Approximate values from a learned model for materials that may not exist (not first-principles results)

PdY3P3Ge2 (P-62m); ML-r2SCAN; plasma frequency: 3.09 eV
SmRu2Si2 (P4/nmm); ML-r2SCAN; plasma frequency: 4.06 eV
ScAg8Al4 (I4/mmm); ML-r2SCAN; plasma frequency: 4.63 eV
YAg2GeSe4 (I-4); ML-r2SCAN+rVV10; plasma frequency: 1.54 eV